Surrogate-model predictions

## h-boron nitride (P63/mmc), pair made of a Na substitutional on B and a N vacancy defect (Na_B–v_N)
estimated HSE06 results
remark: shallow levels aren't counted
charge-state transition level (+1/0) referenced to the VBM: 0.87 eV

## C-type scandia, pair made of an Ag substitutional on Sc and interstitial vanadium
ML-predicted HSE06 results
remark: shallow levels aren't counted
charge-state transition level (−2/−3) referenced to the VBM: 5.67 eV